# Surrogate-model predictions (not calculations)

PdZn5 in P-62m, (10-11) surface
functional: ML-r²SCAN
E_vac − EF: 4.32 eV

Ti2Ni3Cu(110) surface in P4/mmm
functional: ML-r²SCAN
E_vac − EF: 4.38 eV